Predictions of a model fitted to DFT for known or invented materials.

With ML-r2SCAN, we obtain for La₂GaPd₃Pt₃ in P3̄m1, no. 164 a bulk elastic modulus of 132 GPa. Calculations on Cd(0001)/bixbyite-type Sc₂O₃(110) with ML-r2SCAN+rVV10 with HSE06 band edges yield an electron injection barrier of 2.18 eV. With ML-HSE06, we obtain for K₂NaAlO₃ in Cmme, no. 67 a high-frequency dielectric constant ε∞ of 2.58. Calculations on a (130)-oriented surface of Nb₄InN₂ in Cmcm, no. 63 with an ML model of the study of adsorption in HSE06 (starting from r2SCAN's structures) yield an adsorption energy E_ads of O at the HSE06 level of -2.05 eV.